Machine-learning estimates, not calculations

1. Ag(111) [Fm-3m] grown on P$_2$O$_5$(100) [Pnma]: ML-predicted r2SCAN+rVV10 (remark: this method failed a lab check: work of separation) work of interfacial separation 0.2 J/m^2
2. PaN(100) [Fm-3m] grown on Mo$_2$N(001) [I4$_1$/amd]: ML-predicted r2SCAN+rVV10 work of interfacial separation 2.9 J/m^2
3. V$_3$Sn(100) [Pm-3n] grown on SrTl(100) [Pm-3m]: ML-predicted r2SCAN+rVV10 work of interfacial separation 2.1 J/m^2
4. ZrMo$_2$(110) [Fd-3m] grown on NiS(11-20) [R3m]: ML-predicted r2SCAN+rVV10 work of interfacial separation 3.8 J/m^2
5. NbGe$_2$(0001) [P6$_2$22] grown on Pd$_4$S(100) [P-42$_1$c]: ML-predicted r2SCAN+rVV10 work of interfacial separation 3.7 J/m^2
6. P4/mmm TiAl(110) on I4/m Ti4O5(100): ML-predicted r2SCAN+rVV10 work of interfacial separation 2.4 J/m^2
7. AgLaOS(001) [P4/nmm] grown on BeO(11-20) [P6$_3$mc]: ML-predicted r2SCAN+rVV10 work of interfacial separation 0.6 J/m^2
8. I-42d CuInSe2(110) on R3m BaTiO3(11-20): ML-predicted r2SCAN+rVV10 work of interfacial separation 1 J/m^2
9. Mo$_3$Si(110) [Pm-3n] grown on Po(100) [Pm-3m]: ML-predicted r2SCAN+rVV10 work of interfacial separation 2.9 J/m^2
10. R-3m Ti8C5(01-12) on Pnnm RuAs2(101): ML-predicted r2SCAN+rVV10 (remark: this method failed a lab check: work of separation) work of interfacial separation 3.4 J/m^2
11. Fm-3m VN(100) on P-1 Nb2Se9(001): ML-predicted r2SCAN+rVV10 (remark: this method failed a lab check: work of separation) work of interfacial separation 0.8 J/m^2
12. VRh$_3$(100) [Pm-3m] grown on LaCuO$_3$(01-12) [R-3c]: ML-predicted r2SCAN+rVV10 work of interfacial separation 5.7 J/m^2